Estimates for ideal, clean interfaces

InP(110)/BiInO3(100) | estimated r²SCAN+rVV10 | interfacial work of separation: 1.2 J/m2
YAg(110)/Dy2O3(110) | estimated r²SCAN+rVV10 (remark: this method failed a lab check: work of separation) | interfacial work of separation: 2 J/m2
FePt(100)/Ba2ZnBi2(011) | estimated r²SCAN+rVV10 (remark: this method failed a lab check: work of separation) | interfacial work of separation: 2 J/m2
Cmcm ZrGe2(010) on F-43m ScNiSb(100) | estimated r²SCAN+rVV10 (remark: this method failed a lab check: work of separation) | interfacial work of separation: 2.6 J/m2